Machine-learning estimates, not calculations

hexagonal MoP (101̄0) on a tetragonal MgGeP₂ (110) substrate was studied in ML-r2SCAN+rVV10 (remark: this method failed a lab check: work of separation), where its interfacial work of separation equals 1.34 J/m2.
Pnma ZrPtGe(001) on Im-3m Mo(111) was studied in ML-r2SCAN+rVV10, where its interfacial work of separation equals 4.01 J/m2.
hexagonal Be (0001) on an orthorhombic CoGe₂ (110) substrate was studied in ML-r2SCAN+rVV10, where its interfacial work of separation equals 2.86 J/m2.
hexagonal YCu₅ (0001) on a hexagonal Cd (0001) substrate was studied in ML-r2SCAN+rVV10, where its interfacial work of separation equals 2.41 J/m2.
tetragonal Ba₂Nb₅O₉ (001) on a tetragonal AgGaS₂ (101) substrate was studied in ML-r2SCAN+rVV10 (remark: this method failed a lab check: work of separation), where its interfacial work of separation equals 1.12 J/m2.
Within ML-r2SCAN+rVV10, tetragonal Pb₂ZrTiO₆ (110) [perovskite (100)] on a tetragonal SnF₄ (001) substrate is found to have an interfacial work of separation of 0.75 J/m2.
tetragonal Ni₃P (110) on a cubic PtIn₂ (110) substrate was studied in ML-r2SCAN+rVV10, where its interfacial work of separation equals 2.14 J/m2.
cubic NbO (100) on an orthorhombic FeAl₆ (100) substrate was studied in ML-r2SCAN+rVV10, where its interfacial work of separation equals 2.93 J/m2.
Within ML-r2SCAN+rVV10, W (110) [Pm3̄n] on a cubic Li (100) substrate is found to have an interfacial work of separation of 2.48 J/m2.
Within ML-r2SCAN+rVV10, I4/mcm Mo2B(001) on Cmcm BaZnOS(010) (remark: this method failed a lab check: work of separation) is found to have an interfacial work of separation of 1.49 J/m2.
Within ML-r2SCAN+rVV10, cubic V₃Sn (100) on a hexagonal Pt₂Ge (101̄1) substrate is found to have an interfacial work of separation of 4.03 J/m2.
Pm-3m TiTc(110) on Pm-3m SrHg(110) was studied in ML-r2SCAN+rVV10, where its interfacial work of separation equals 2.1 J/m2.